Estimated by a model fitted to DFT

formula & system & method & remark & result \\
\hline
ferroelectric orthorhombic HfO2 & substitutional Ta on the Hf site in the first coordination shell of the Co_i defect & estimated HSE06 & shallow levels aren't counted & location of ε(-5/-6) above the valence band edge 5.93 eV \\
3C-SiC & first-neighbour pair formed by Be on the Si sublattice and an interstitial H atom & ML-estimated HSE06 & - & binding energy at E_F = mid-gap 2.73 eV \\